Surrogate-model predictions

Compound & Symmetry & Case & Functional & Remark & Result \\
\hline
zinc-blende GaAs & - & Mg-on-Ga substitution paired with the Cu-on-Ga substitution at nearest-neighbour distance & ML-estimated HSE06 & - & binding energy (positive if they attract) (between neutral defects) 0.16 eV \\
diamond & - & Co on C moving with a neighbouring V_C in the +1 charge state & estimated r2SCAN & - & migration barrier 8.07 eV \\
θ-Al2O3 & C2/m & carbon at an aluminum site next to substitutional yttrium on the aluminum sublattice & surrogate HSE06 & shallow levels aren't counted & transition level below conduction band (-1/-2) 0.57 eV \\
fluorite CaF2 & - & Y substituting for Ca with an interstitial O atom as its nearest neighbour & ML-estimated HSE06 & - & association energy for Y_Ca(+1) + O_i(0) → Y_Ca–O_i(+1) 0.14 eV \\
rutile SnO2 & P42/mnm & nearest-neighbour configuration of one Ni atom in an interstitial position and In at a site normally held by Sn & ML-estimated HSE06 & shallow levels aren't counted & ε(+2/+1) − E_V 0.46 eV \\
WC-type TaN & - & B substituting Ta and migrating via a Ta vacancy & ML-estimated r2SCAN & - & diffusion barrier 3.35 eV \\
wurtzite GaN & P63mc & Ta_Ga-Be_i complex & estimated HSE06 & shallow levels aren't counted & ε(+4/+2) − E_V 1.64 eV \\
Rh & - & vacancy-assisted Br on Rh sites (with V_Rh), fcc & ML-predicted r2SCAN & - & migration barrier 1.47 eV \\
GeO2 & P42/mnm & Sr_Ge–V_Ge complex in the -6 charge state, rutile & ML-HSE06 & - & rate-limiting migration barrier 2.59 eV \\
bixbyite Y2O3 & - & nearest-neighbour configuration of substitutional Be on the Y site and the Ni-on-Y substitution & ML-HSE06 & - & defect-pair binding energy for Be_Y(0) + Ni_Y(0) → Be_Y–Ni_Y(0) 0.9 eV \\
beta-Si3N4 & - & Ag_Si-P_Si complex & ML-predicted HSE06 & shallow levels aren't counted & (-1/-2) level measured from the valence band maximum 2.45 eV \\
zinc-blende InP & - & substitutional Ga on the P sublattice beside Ga in place of one P atom & estimated HSE06 & - & binding energy (positive if they attract) (Fermi level at mid-gap) 0.85 eV \\
A-type La2O3 & - & Mn_La-Si_O pair & surrogate HSE06 & - & binding energy (positive if they attract) (Fermi level at the conduction band's bottom) 0.39 eV \\
HfO2 & Pca21 & S atom occupying an O site beside C replacing an O atom & ML-estimated HSE06 & shallow levels aren't counted & energy of the +2/+1 transition below the conduction band bottom 3.05 eV \\
bulk hexagonal BN & - & F-on-N substitution immediately neighbouring one N atom in place of a host B atom & estimated HSE06 & shallow levels aren't counted & +2/+1 transition level relative to the CBM (downward) 4.31 eV \\
zinc-blende ZnS & - & Ti_i carrying total charge +3 & ML-r2SCAN & - & long-range migration barrier 1.43 eV \\
4H-SiC & P63mc & O atom occupying a C site next to a Sc atom occupying a Si site & estimated HSE06 & shallow levels aren't counted & transition level above valence band (0/-1) 2.76 eV \\
cubic Sc2O3 & Ia-3 & first-neighbour pair formed by the Li interstitial and the F_O substitutional defect & estimated HSE06 & - & binding energy associated with F_O(-1) + Li_i(+1) → F_O–Li_i(0) 0.74 eV \\
diamond cubic Si & Fd-3m & Pd_Si-F_i complex & ML-HSE06 & - & complex binding energy, Pd_Si(0) + F_i(+1) → Pd_Si–F_i(+1) 0.81 eV \\
zircon, ZrSiO4 & - & Be on the Si sublattice in the first coordination shell of an extra N atom between lattice sites & ML-estimated HSE06 & - & binding energy (positive if they attract) (Be_Si(-2) + N_i(-1) → Be_Si–N_i(-3)) -0.67 eV \\
CuAu-I ordered InGaAs2 & P-4m2 & nearest-neighbor pair of Se on the As site and Ca on the In site, an ordered alloy & surrogate HSE06 & - & binding energy (positive if they attract) (Fermi level at the valence band's top) 0.56 eV \\
rhombohedral LaAlO3 & - & Y on Al's site next to a vacancy of La & ML-HSE06 & - & binding energy for all-neutral constituents 1.05 eV \\
HfZrO4 & Pc & N_O-P_Zr complex, an ordered alloy & ML-HSE06 & shallow levels aren't counted & E_C − ε(+2/0) 3.62 eV \\
monoclinic ZrO2 & - & complex of P replacing a Zr atom and Ti at a Zr site & ML-predicted HSE06 & shallow levels aren't counted & ε(+4/+3) − E_V 0.08 eV \\
zinc-blende GaP & - & 1NN complex of N at a site normally held by P with the Br_P substitutional defect & estimated HSE06 & - & binding energy of the +1 complex 0.18 eV \\
rock-salt TaC & - & vacancy-mediated Zr_C (V_C partner) & ML-estimated r2SCAN & - & migration barrier 4.24 eV \\
α-quartz SiO2 & P3221 & interstitial K paired with a K atom at an interstitial site & ML-estimated HSE06 & - & energy released by the reaction K_i(+1) + K_i(+1) → K_i–K_i(+2) -0.95 eV \\
bixbyite In2O3 & - & extra, interstitial N atom beside Ge replacing an In atom & surrogate HSE06 & - & pair binding energy (Ge_In(+1) + N_i(+1) → Ge_In–N_i(+2)) 0.16 eV \\
2H-WS2 & - & La on W's site next to interstitial Be & surrogate HSE06 & - & binding energy associated with La_W(-1) + Be_i(+1) → La_W–Be_i(0) 1.59 eV \\
anatase TiO2 & I41/amd & interstitial Li atom paired with a single O vacancy at nearest-neighbour distance & surrogate HSE06 & - & binding energy of the neutral pair -0.13 eV \\
InGaZnO4 & P2/m & Ge at a site normally held by Ga adjacent to Zr occupying one Zn site, an ordered alloy & ML-predicted HSE06 & - & binding energy of the neutral pair -0.54 eV \\
2H-WSe2 & P63/mmc & substitutional Cu on the W site and substitutional Zn on the W site on neighbouring sites & ML-predicted HSE06 & shallow levels aren't counted & transition level above valence band (-2/-3) 1.15 eV \\